| crystal | symmetry | theory | visible light transmittance of a 10 nm film [%] |
|---|---|---|---|
| PtSrGa4 | I4/mcm | ML-DFT (r2SCAN) | 22.0 |
| Ca$_{3}$Ba$_{2}$Al$_{3}$ | Pmmm | ML-DFT (r2SCAN) | 36.5 |
| La$_{2}$RuAu$_{3}$Sc$_{4}$ | P-4m2 | ML-DFT (r2SCAN) | 28.5 |
| ScTaFe$_{3}$Ge$_{4}$ | R3m | ML-DFT (r2SCAN) | 23.4 |
| SrCa$_{2}$LaZn | P4/mmm | ML-DFT (r2SCAN) | 43.7 |
| ordered Hf$_{1.5}$Zr$_{1.5}$Sn | Pmmm | ML-DFT (r2SCAN) | 25.7 |
| TiCr2Be4 | I4/mmm | ML-DFT (r2SCAN) | 20.1 |
| Zn6In3Mo2W6 | Cmc21 | ML-DFT (r2SCAN) | 14.7 |
| TiRh$_{8}$Sn$_{2}$ | Immm | ML-DFT (r2SCAN) | 12.7 |
| LaRu$_{4}$Si$_{4}$ | P4$_{2}$/n | ML-DFT (r2SCAN) | 25.5 |
| PdSnN | R-3m | ML-r2SCAN+rVV10 | 34.0 |
| Mg$_{15}$Si | I4/mcm | ML-DFT (r2SCAN) | 19.7 |
| LaAuRh | Imm2 | ML-DFT (r2SCAN) | 21.3 |
| Be<sub>4</sub>AgTl<sub>3</sub>Y<sub>2</sub> | #63 | ML-DFT (r2SCAN) | 25.7 |
| YGa$_{2}$Sn | P2$_{1}$/m | ML-DFT (r2SCAN) | 14.7 |
| Sc4NiCu2Zn | R-3m | ML-DFT (r2SCAN) | 43.1 |
| Au$_{3}$Al | P-3m1 | ML-DFT (r2SCAN) | 30.2 |
| PtInSi | Fm-3m | ML-DFT (r2SCAN) | 44.2 |
| TiTaCrAl | F-43m | ML-DFT (r2SCAN) | 16.5 |
| Hf$_{2}$Ir$_{7}$ | R-3m | ML-DFT (r2SCAN) | 14.4 |
| CoAsTe | P2$_{1}$/c | ML-DFT (r2SCAN) | 15.7 |
| BaZn$_{3}$Ga$_{4}$ | P4/mmm | ML-DFT (r2SCAN) | 19.9 |
| Mg$_{2}$ScNi$_{7}$Au$_{2}$ | Amm2 | ML-DFT (r2SCAN) | 25.4 |
| Ca$_{4}$CrCu | C2/c | ML-DFT (r2SCAN) | 47.9 |
| NiSiP2 | I-42d | ML-DFT (r2SCAN) | 33.9 |
| Sr2RhPdAu | Imm2 | ML-DFT (r2SCAN) | 32.5 |
| Ni$_{9}$ZnP$_{2}$ | P4/mmm | ML-DFT (r2SCAN) | 19.4 |
| Sr$_{4}$ZrRuO$_{8}$ | P4/mmm | ML-DFT (r2SCAN) | 87.0 |
| Pd$_{2}$Pt$_{3}$In | P6/mmm | ML-DFT (r2SCAN) | 22.4 |
| Ba$_{2}$Pd$_{4}$Zn$_{3}$Sn | P-4m2 | ML-DFT (r2SCAN) | 37.1 |
| Y$_{3}$Re$_{4}$Ni$_{3}$B$_{12}$ | Cm | ML-DFT (r2SCAN) | 23.9 |
| Ti$_{3}$Fe$_{2}$Pd | P4/mmm | ML-DFT (r2SCAN) | 25.0 |